Surrogate-model predictions

ML-predicted HSE06 gives a nearest-neighbor pair of a Cr atom at an interstitial site and Sc on the Hf site in baddeleyite-type HfO2 (remark: shallow levels aren't counted) a ε(-1/-2) above the valence band maximum of 5.14 eV.